# Learned estimates of DFT results (not calculations)

With ML-HSE06 with spin–orbit coupling, we obtain for In0.1875Ga0.8125Sb/In0.5625Ga0.4375As0.625Sb0.375 on GaSb(001) (remark: this method failed a lab check) a CBM of In₀.₅₆₂₅Ga₀.₄₃₇₅As₀.₆₂₅Sb₀.₃₇₅ relative to In₀.₁₈₇₅Ga₀.₈₁₂₅Sb of -0.5 eV.

Calculations on the (001) surface of Ca2SnSe4 (space group Pnma) (from the bulk band edges) with ML-r²SCAN+rVV10 yield an IP of 6.1 eV.

With ML-r²SCAN, we obtain for the (010) surface of HgMg3Pd(AsO4)3 (space group C2/c) a hydrogen adsorption energy calculated with the r²SCAN functional of -0.7 eV.

With ML-r²SCAN, we obtain for Ag₆GaSr₆Ba₅ (space group P3̄m1) a ΔE_f of -0.2 eV per atom.

Calculations on GaFeLuO₄ (space group R3m) with ML-HSE06 yield a predicted energy gap of 1.9 eV.

Calculations on a-La₁₀Se₈S₈₂ (at.%) with ML-r²SCAN+rVV10 (remark: a learned potential made the glass) yield a dens. of 2.8 g/cm³.

With ML-HSE06, we obtain for the (11-20) surface of Sr(ClO4)2·3H2O (space group P63/m) (from the bulk band edges) an IP of 9.3 eV.

With ML-r²SCAN+rVV10, we obtain for the Pd(111)/1L-phosphorene contact a work of adhesion W_adh for rigid separation of 2.8 J/m^2.

Calculations on the Pt₃Sn(111)/1L-GeS contact with ML-r²SCAN+rVV10 with HSE06 band edges (remark: this method failed a lab check) yield an electron Schottky barrier of 1.2 eV.

With ML-r²SCAN+U, we obtain for SrCrO₅As (space group C2/c) a hole effective mass of 4 m₀.

With an ML model of a dielectric-dependent hybrid with spin–orbit coupling, we obtain for the Y₀.₅Bi₀.₅Al₀.₇₅Sc₀.₂₅O₃/KNb₀.₅Ta₀.₅O₃ heterojunction (substrate: SrTiO₃(001)) (remark: this method failed a lab check) a VBM of Y₀.₅Bi₀.₅Al₀.₇₅Sc₀.₂₅O₃ relative to KTa₀.₅Nb₀.₅O₃ of 1.0 eV.

Calculations on BiPt₂Ni₉ (space group P4/mmm) with ML-r²SCAN yield a plasma frequency of 4.1 eV.